Surrogate-model predictions for real and hypothetical materials (not first-principles results)

At the ML-HSE06 level, IrCuLaO5 [P-1] shows a predicted energy band gap of 1.01 eV.
At the ML-HSE06+SOC level, In0.75Ga0.25As0.75Sb0.25/AlxGa1−xAs (x = 0.4375) on InAs(110) (remark: this method failed a lab check) shows a band offset VBM(In0.75Ga0.25As0.75Sb0.25) − VBM(Al0.4375Ga0.5625As) of 0.17 eV.
At the ML-r²SCAN level, ScRuY2 (110) [Fm-3m] shows a surface energy of 1.04 J/m2.
According to ML-r2SCAN+rVV10, Rb2Sc2NpS6 [C2/m] (remark: without LO-TO splitting) has a maximum zone-center phonon frequency (no LO-TO splitting) of 330 cm⁻¹.
According to ML-r²SCAN, Cs3Bi2F9 [P321] has a valence-band hole effective mass of 1.69 m_e.
At the ML-r2SCAN+rVV10 level, SrCd2As2 [P-3m1] shows a B0 of 56 GPa.
At the ML-r2SCAN with HSE06 band edges level, the GaN (0001)–Mo3Ge interface (remark: this method failed a lab check) shows an Ec − EF at the interface of 0.96 eV.
According to ML-r²SCAN, amorphous Al73Si20Ca7 oxide (remark: a learned potential made the glass) has a static relative permittivity of 7.8.
At the ML-r2SCAN+rVV10 level, the neutral O vacancy in ZrSe2O8 [C2/m] (O-rich) shows a defect formation enthalpy ΔHf of 1.04 eV.
At the ML-r²SCAN level, C7Ge2 [P2/m] shows a predicted energy band gap of 0.00 eV.
At the ML-r²SCAN level, Hf4CaN6 [C2/m] shows a B0 of 169 GPa.
According to ML-r²SCAN, amorphous Si93Ti4Y3 oxide (remark: a learned potential made the glass) has an E_form of -2.95 eV/atom.
According to ML-r²SCAN, RbLaTiO4 [P4/nmm] has a me* of 0.87 m_e.
At the ML-PBEsol level, Ta6CO2 (10-10) [P-31m] shows a work function of 3.78 eV.
At the ML-r²SCAN level, Cr3CsS5 [C2/m] (at 300 K) shows a lattice thermal conductivity κ_pure of isotopically pure material of 6.7 W/mK.
At the ML-r2SCAN+rVV10 level, Al3La2Sr4H6 [P1] shows a B0 of 36.7 GPa.
According to ML-r2SCAN+U, the (100) surface of Rb3ScO3 [C2/m] (from the bulk band edges) has a valence band maximum below the vacuum level of 2.71 eV.
According to ML-r2SCAN+rVV10, amorphous Ga2O3–In2O3–TiO2–SiO2 (33.6 mol% Ga2O3, 22.7 mol% In2O3, 26.6 mol% TiO2, 17.2 mol% SiO2) (remark: a learned potential made the glass) has a ρ of 5.17 g/cc.
At the ML-r2SCAN+rVV10 level, a film of Ni (111) on LaInO3 (010) (remark: this method failed a lab check) shows an interfacial cleavage energy of 2.31 J/m2.
According to ML-r2SCAN+rVV10, a stack of two PoBiP2Se6 monolayers (remark: this method failed a lab check) has a reversible work of separation per unit interface area of 0.266 J/m2.
At the ML-r2SCAN with HSE06 band edges level, Mg at the Zn position in Ga2ZnSiAs4 [I-42m] (remark: further charges may be stable) shows a (+/0) charge transition level above the VBM of 0.01 eV.
At the ML-r2SCAN+U and HSE06 level, SrSi2P2O8 [P-1] shows a static dielectric constant of 6.35.
At the ML-r2SCAN with HSE06 band edges level, Sr on Ag's site in Ag3Cu3P2S8 [P1] (in the growth that favours it most) (remark: further charges may be stable) shows a defect formation enthalpy with the Fermi energy at midgap of 1.81 eV.
According to ML-HSE06+SOC, In0.5Al0.0625Ga0.4375As/In0.3125Ga0.6875As on InP(001) (remark: this method failed a lab check) has a band offset VBM(In0.5Al0.0625Ga0.4375As) − VBM(In0.3125Ga0.6875As) of -0.10 eV.